Machine-learning estimates, not calculations

Task: estimate the surrogate r²SCAN+rVV10 result for Fm-3m TbN(100) on Fm-3m ZrO2(110).
Answer: W_sep 2.17 J/m^2

Q: What does surrogate r²SCAN+rVV10 give for TiSi2(010) (Fddd) covered by monoclinic ZrTe3(001)?
A: The W_sep is 0.84 J/m^2.

Task: estimate the surrogate r²SCAN+rVV10 result for trigonal Er2O2Se(01-11) covered by tetragonal HfO2(001).
Answer: W_sep 1.06 J/m^2

Task: estimate the surrogate r²SCAN+rVV10 result for Fd-3m Gd2Ti2O7(100) on I-42m Zr3GeO8(001).
Answer: W_sep 1.93 J/m^2

Task: estimate the surrogate r²SCAN+rVV10 result for Heusler Co2MnSn(111) covered by hexagonal Hf(0001).
Answer: W_sep 4.81 J/m^2

Q: What does surrogate r²SCAN+rVV10 give for C2/m Ga2O3(100) on P-4m2 AlInAs2(001) [zincblende (100)]?
A: The W_sep is 0.59 J/m^2.

Q: What does surrogate r²SCAN+rVV10 give for tetragonal GeO2(100) covered by tetragonal BaNb4O6(100) (remark: this method failed a lab check: work of separation)?
A: The W_sep is 2.15 J/m^2.

Task: estimate the surrogate r²SCAN+rVV10 result for hexagonal Ta2GaC(0001) covered by C15 ScNi2(111).
Answer: W_sep 5.19 J/m^2

Q: What does surrogate r²SCAN+rVV10 give for cubic V3Sn(110) covered by hexagonal Re(0001)?
A: The W_sep is 5.61 J/m^2.

Q: What does surrogate r²SCAN+rVV10 give for spinel Co3O4(100) covered by orthorhombic InGaN2(100) [wurtzite (11-20)]?
A: The W_sep is 2.91 J/m^2.

Q: What does surrogate r²SCAN+rVV10 give for cubic CoSi(110) covered by tetragonal VNi3(101)?
A: The W_sep is 4.72 J/m^2.

Task: estimate the surrogate r²SCAN+rVV10 result for Fm-3m HoS(100) on Fm-3m NiSi2(110).
Answer: W_sep 1.53 J/m^2

Q: What does surrogate r²SCAN+rVV10 give for tetragonal Ba2OTe(001) covered by tetragonal Ta2Si(101) (remark: this method failed a lab check: work of separation)?
A: The W_sep is 0.97 J/m^2.

Task: estimate the surrogate r²SCAN+rVV10 result for cubic SrHg(110) covered by hexagonal MoN(10-11).
Answer: W_sep 2 J/m^2

Task: estimate the surrogate r²SCAN+rVV10 result for orthorhombic Ta5B6(111) covered by MoSi2-type TaNi2(110).
Answer: W_sep 4.79 J/m^2

Task: estimate the surrogate r²SCAN+rVV10 result for cubic KBr(110) covered by cubic InSb(110).
Answer: W_sep 0.44 J/m^2